Learned estimates of DFT results for known or invented materials (not first-principles results):

| compound | symmetry | functional | predicted dE_g^dir/d ln V [eV] |
|---|---|---|---|
| Bi3 Ga1 O8 Sc4 Se4 | #11 | ML-r²SCAN | 0.6 |
| Al1 S6 Y3 | #58 | ML-r²SCAN | 2.5 |
| Co1 S6 Sr2 Ta1 | #225 | ML-r2SCAN+U | 0.5 |
| BaSnSeTe | P63mc | ML-r2SCAN+rVV10 | 1.9 |
| Ga1 O3 Sc1 | #140 | ML-r²SCAN | -4.3 |
| Ca1 In2 O6 Ti1 | #146 | ML-r²SCAN | -4.9 |
| Ca1 O3 Pt1 | #148 | ML-r²SCAN | -1.9 |
| O36 P3 Sn3 V10 | #62 | ML-r2SCAN+U | 0.4 |
| Cr1 K3 O8 P2 | #12 | ML-r2SCAN+U | -3.2 |
| S2 Sr3 Te1 | #71 | ML-r2SCAN+rVV10 | 2.4 |
| Ba1 O5 S1 Zn1 | #15 | ML-r²SCAN | -3.7 |
| Ca1 Cs1 I6 Mn1 Rb1 | #127 | ML-r2SCAN+rVV10 | 1.1 |
| O6 Sb1 Sc1 Sr2 | #148 | ML-r²SCAN | -9.3 |
| ordered SrSe₀.₈S₀.₂ | #71 | ML-r2SCAN+rVV10 | 2.0 |
| In4 Nb1 O16 Ta3 | #9 | ML-r²SCAN | -4.9 |
| Ca1 F6 Zn2 | #162 | ML-r²SCAN | -2.6 |
| Sc5V2Ge5P3O30 | P-1 | ML-r²SCAN | -2.2 |
| Ag1 O4 Pd1 Rh1 | #74 | ML-r²SCAN | -0.7 |
| O5 Sc2 Sr2 | #57 | ML-r²SCAN | -1.1 |
| Cu2 O4 Pd1 Sr1 | #40 | ML-r2SCAN+U | -0.8 |
| As1 K2 Li1 Se2 | #36 | ML-r²SCAN | -0.2 |
| Ni2Ge4O11 | P-1 | ML-r2SCAN+U | -0.5 |
| Si2O(AsO4)2 | C2/m | ML-r²SCAN | -2.4 |
| La1 Se1 Te1 Zn1 | #14 | ML-r2SCAN+rVV10 | 1.4 |